Neural-network predictions for real and hypothetical materials (not calculations).

amorphous La46Si34Mg20 oxide by an ML model of a learned potential → mass density ρ_m 4.68 g/cm^3
amorphous silicon aluminum lanthanum oxide (Si0.52Al0.44La0.04O1.76) by an ML model of a learned potential → mass density ρ_m 2.63 g/cm^3
a-GeScON (32 at.% Ge, 4.4 at.% Sc, 49.6 at.% O and 14 at.% N) by an ML model of a learned potential → mass density ρ_m 3.76 g/cm^3
amorphous Al35Mg24Sc25Si16 oxide by an ML model of a learned potential → mass density ρ_m 3.06 g/cm^3
amorphous As14S4Se59Te23 by an ML model of a learned potential → mass density ρ_m 4.56 g/cm^3
a-Ga-Se (42 at.% Se, balance Ga) by an ML model of a learned potential → mass density ρ_m 4.66 g/cm^3
a-Se-S-Sb-Te (14 at.% S, 13 at.% Sb and 5 at.% Te, balance Se) by an ML model of a learned potential → mass density ρ_m 4.34 g/cm^3
a-Te-Ge-Si (22 at.% Ge and 20 at.% Si, balance Te) by an ML model of a learned potential → mass density ρ_m 4.68 g/cm^3
a-S-As-Ge-Ga (19 at.% As, 14 at.% Ge and 8 at.% Ga, balance S) by an ML model of a learned potential → mass density ρ_m 2.99 g/cm^3
a-Se-Ge-Sb-Ga (23 at.% Ge, 13 at.% Sb and 11 at.% Ga, balance Se) by an ML model of a learned potential → mass density ρ_m 4.87 g/cm^3
amorphous Si35Ta25Sc24Rh16 oxide by an ML model of a learned potential → mass density ρ_m 4.28 g/cm^3
a-SiLaYON (21.3 at.% Si, 15.8 at.% La, 2.4 at.% Y, 41.8 at.% O and 18.8 at.% N) by an ML model of a learned potential → mass density ρ_m 4.61 g/cm^3
a-Se-Ge-Si-As (24 at.% Ge, 12 at.% Si and 8 at.% As, balance Se) by an ML model of a learned potential → mass density ρ_m 4.00 g/cm^3
a-SiTaON (30.1 at.% Si, 5.3 at.% Ta, 47.2 at.% O and 17.5 at.% N) by an ML model of a learned potential → mass density ρ_m 3.35 g/cm^3
a-Sb-Ga-As (20 at.% Ga and 7 at.% As, balance Sb) by an ML model of a learned potential → mass density ρ_m 5.59 g/cm^3
a-Te-Ga-Ge (17 at.% Ga and 6 at.% Ge, balance Te) by an ML model of a learned potential → mass density ρ_m 5.41 g/cm^3
amorphous silicon yttrium magnesium tantalum oxide (Si0.65Y0.23Mg0.08Ta0.04O1.825) by an ML model of a learned potential → mass density ρ_m 3.22 g/cm^3
a-SiYON (26 at.% Si, 11.7 at.% Y, 48 at.% O and 14.3 at.% N) by an ML model of a learned potential → mass density ρ_m 3.43 g/cm^3
a-S-Ge-Se-Ta-Te (23 at.% Ge, 12 at.% Se, 7 at.% Ta and 4 at.% Te, balance S) by an ML model of a learned potential → mass density ρ_m 3.17 g/cm^3
a-GaScON (38.6 at.% Ga, 4.8 at.% Sc, 39.6 at.% O and 17 at.% N) by an ML model of a learned potential → mass density ρ_m 4.37 g/cm^3
amorphous magnesium lanthanum yttrium oxide (Mg0.61La0.27Y0.12O1.195) by an ML model of a learned potential → mass density ρ_m 4.44 g/cm^3
a-Sb-S-Si-Ga (32 at.% S, 13 at.% Si and 10 at.% Ga, balance Sb) by an ML model of a learned potential → mass density ρ_m 4.31 g/cm^3
amorphous scandium silicon magnesium oxide (Sc0.68Si0.21Mg0.11O1.55) by an ML model of a learned potential → mass density ρ_m 3.49 g/cm^3
amorphous Al-doped Ga2O3 (16 cation % Al) by an ML model of a learned potential → mass density ρ_m 4.09 g/cm^3
a-SiAlON (22.6 at.% Si, 14.5 at.% Al, 54.7 at.% O and 8.2 at.% N) by an ML model of a learned potential → mass density ρ_m 2.55 g/cm^3
amorphous Si55Sc45 oxynitride with 37% N by an ML model of a learned potential → mass density ρ_m 3.20 g/cm^3
amorphous yttrium silicon magnesium oxide (Y0.45Si0.38Mg0.17O1.605) by an ML model of a learned potential → mass density ρ_m 3.92 g/cm^3
a-Se-Ge-Si (25 at.% Ge and 20 at.% Si, balance Se) by an ML model of a learned potential → mass density ρ_m 3.83 g/cm^3
amorphous aluminum lanthanum silicon titanium oxide (Al0.63La0.28Si0.06Ti0.03O1.545) by an ML model of a learned potential → mass density ρ_m 4.05 g/cm^3
a-Ge-As-Te-Se (31 at.% As, 28 at.% Te and 7 at.% Se, balance Ge) by an ML model of a learned potential → mass density ρ_m 5.03 g/cm^3
a-SiAlSrON (24.4 at.% Si, 12 at.% Al, 3.6 at.% Sr, 39.6 at.% O and 20.4 at.% N) by an ML model of a learned potential → mass density ρ_m 2.91 g/cm^3
amorphous Ge20Si12Se58Te10 by an ML model of a learned potential → mass density ρ_m 3.84 g/cm^3